Approximate values from a learned model for materials that may not exist.

[ML-r²SCAN] Hf [P6/mmm], dilute Ge solute: heat of solution from its element = -0.61 eV
[ML-r²SCAN] Al [No. 227], dilute solid solution of zinc: heat of solution from its element = 0.17 eV
[ML-r²SCAN] W, dilute solid solution of yttrium: heat of solution from its element = 2.49 eV
[ML-r²SCAN] Ir [No. 225], dilute solid solution of selenium: heat of solution from its element = 2.83 eV